Estimates for ideal, clean interfaces

Task: estimate the ML-predicted r2SCAN+rVV10 result for HfRu(100) on RbN3(001) (remark: this method failed a lab check: work of separation).
Answer: work of interfacial separation 2.26 J/m^2

Q: What does ML-predicted r2SCAN+rVV10 give for Pm-3n Nb3Au(100) on P4/mmm MnIr(112)?
A: The work of interfacial separation is 4.35 J/m^2.

Task: estimate the ML-predicted r2SCAN+rVV10 result for Pnma NiGe(011) on P21/c HfO2(10-1) (remark: this method failed a lab check: work of separation).
Answer: work of interfacial separation 1.16 J/m^2

Task: estimate the ML-predicted r2SCAN+rVV10 result for HfB2(11-20) on BaMg2P2(10-11) (remark: this method failed a lab check: work of separation).
Answer: work of interfacial separation 1.52 J/m^2

Task: estimate the ML-predicted r2SCAN+rVV10 result for ThGe(100) on PbS(110) (remark: this method failed a lab check: work of separation).
Answer: work of interfacial separation 1 J/m^2

Task: estimate the ML-predicted r2SCAN+rVV10 result for hexagonal C(0001) on Ir(111).
Answer: work of interfacial separation 0.61 J/m^2

Task: estimate the ML-predicted r2SCAN+rVV10 result for MnTiO3(10-14) on K2S3(100).
Answer: work of interfacial separation 0.67 J/m^2

Q: What does ML-predicted r2SCAN+rVV10 give for LaGa2(10-12) on Rh2S3(100) (remark: this method failed a lab check: work of separation)?
A: The work of interfacial separation is 2.46 J/m^2.

Task: estimate the ML-predicted r2SCAN+rVV10 result for Pm-3m ScPt3(100) on R-3m NaYS2(10-14) (remark: this method failed a lab check: work of separation).
Answer: work of interfacial separation 1.62 J/m^2

Task: estimate the ML-predicted r2SCAN+rVV10 result for YGa2(10-11) on CrB(111).
Answer: work of interfacial separation 2.77 J/m^2

Q: What does ML-predicted r2SCAN+rVV10 give for BP(110) on CaSe(100)?
A: The work of interfacial separation is 0.35 J/m^2.

Task: estimate the ML-predicted r2SCAN+rVV10 result for ZrCoBi(110) on SnS(100).
Answer: work of interfacial separation 1.09 J/m^2

Task: estimate the ML-predicted r2SCAN+rVV10 result for Mo(100) on Ti3SiC2(10-12).
Answer: work of interfacial separation 4.6 J/m^2

Q: What does ML-predicted r2SCAN+rVV10 give for NbPd3(112) on MoN(11-20)?
A: The work of interfacial separation is 4.01 J/m^2.

Q: What does ML-predicted r2SCAN+rVV10 give for CoGa(110) on Hf(0001)?
A: The work of interfacial separation is 4.15 J/m^2.

Q: What does ML-predicted r2SCAN+rVV10 give for P-3m1 ZrTe2(0001) on P-3m1 SrMg2As2(10-11) (remark: this method failed a lab check: work of separation)?
A: The work of interfacial separation is 0.43 J/m^2.